ML-r2SCAN+U predicts that TlTiO(AsO4) (Pna21) has an elastic stiffness constant C<sub>66</sub> of 38.6 GPa. ML-r²SCAN predicts that Al1 Ir2 Si1 V4 (P-4m2, tetragonal) has an elastic stiffness constant C<sub>66</sub> of 95.4 GPa. ML-r²SCAN predicts that MgH<sub>4</sub>C<sub>4</sub>O<sub>6</sub> (C2/c, monoclinic) has an elastic stiffness constant C<sub>66</sub> of 23.8 GPa. ML-r²SCAN gives Ti2NiBa2CuAl2 (P-4m2) an elastic stiffness constant C<sub>66</sub> of 24.8 GPa. ML-r2SCAN+rVV10 gives Cs1 Li1 S1 (P-1, triclinic) an elastic stiffness constant C<sub>66</sub> of 13.4 GPa. ML-r²SCAN predicts that CaCd4In3Ge2C (P2/m) has an elastic stiffness constant C<sub>66</sub> of 21.3 GPa. ML-r²SCAN predicts that Al1 Sb5 Sc2 (Pbam, orthorhombic) has an elastic stiffness constant C<sub>66</sub> of 26.9 GPa. ML-r²SCAN predicts that Ni4 Sn3 Y1 (P4/mmm, tetragonal) has an elastic stiffness constant C<sub>66</sub> of 28.3 GPa. ML-r²SCAN predicts that YbCu2 (Imma) has an elastic stiffness constant C<sub>66</sub> of 28.3 GPa. ML-r²SCAN gives SrCaSbO (P4/nmm) an elastic stiffness constant C<sub>66</sub> of 39.3 GPa. ML-r²SCAN predicts that ordered TiGe<sub>1.5</sub>Si<sub>0.5</sub>F<sub>9</sub> (P-1, triclinic) has an elastic stiffness constant C<sub>66</sub> of 12.1 GPa. ML-r2SCAN+U predicts that K2CoWO2(PO4)2 (P41212) has an elastic stiffness constant C<sub>66</sub> of 45.3 GPa. ML-r²SCAN predicts that Al1 Y2 (Pnma, orthorhombic) has an elastic stiffness constant C<sub>66</sub> of 41.3 GPa. ML-r²SCAN predicts that In2 P4 Sr3 (Pnnm, orthorhombic) has an elastic stiffness constant C<sub>66</sub> of 29.7 GPa. ML-r2SCAN+U and HSE06 predicts that CaMnTi2O6 (P42mc) has an elastic stiffness constant C<sub>66</sub> of 114.7 GPa. ML-r²SCAN predicts that Ca2V3C4 (C2/m) has an elastic stiffness constant C<sub>66</sub> of 88.2 GPa. ML-r²SCAN predicts that Ca2 Ge2 O8 Ti1 (Pm, monoclinic) has an elastic stiffness constant C<sub>66</sub> of 43.5 GPa. ML-r²SCAN gives C2 In3 La2 (C2/m, monoclinic) an elastic stiffness constant C<sub>66</sub> of 34.2 GPa. ML-r²SCAN predicts that NdCoAl4Si2 (P4/mmm) has an elastic stiffness constant C<sub>66</sub> of 68.0 GPa. ML-r²SCAN gives La1 Sr4 Zn1 (P4/mmm, tetragonal) an elastic stiffness constant C<sub>66</sub> of 11.5 GPa. ML-r²SCAN gives Hf1 N3 Sc2 (I4/mmm, tetragonal) an elastic stiffness constant C<sub>66</sub> of 203.4 GPa. ML-r²SCAN predicts that Pd2 Pt3 Se4 (C2/m, monoclinic) has an elastic stiffness constant C<sub>66</sub> of 42.8 GPa. ML-r2SCAN+rVV10 predicts that AgAsO4 (P2/m) has an elastic stiffness constant C<sub>66</sub> of 56.4 GPa. ML-r²SCAN predicts that Mg2 Ni2 Rh5 Ti1 (Imm2, orthorhombic) has an elastic stiffness constant C<sub>66</sub> of 81.8 GPa. ML-r²SCAN gives Ir3 La5 O16 Zn1 (P-1, triclinic) an elastic stiffness constant C<sub>66</sub> of 59.3 GPa. ML-r²SCAN gives Nb5Ni (Cmmm) an elastic stiffness constant C<sub>66</sub> of 49.7 GPa. ML-r²SCAN gives Al4 Sn4 Sr3 (Immm, orthorhombic) an elastic stiffness constant C<sub>66</sub> of 22.9 GPa. ML-r²SCAN gives Pt2Bi3Ag (P4/mmm) an elastic stiffness constant C<sub>66</sub> of 23.3 GPa. ML-r²SCAN gives In2 Sr3 Zn9 (I-42m, tetragonal) an elastic stiffness constant C<sub>66</sub> of 23.9 GPa. ML-r2SCAN+rVV10 predicts that Sb5 Si1 (P2/m, monoclinic) has an elastic stiffness constant C<sub>66</sub> of 25.1 GPa. ML-r²SCAN predicts that Be1 Cu2 S4 Sn1 (I-42m, tetragonal) has an elastic stiffness constant C<sub>66</sub> of 54.3 GPa. ML-r²SCAN predicts that Y3MnSi3 (C2/m) has an elastic stiffness constant C<sub>66</sub> of 72.8 GPa.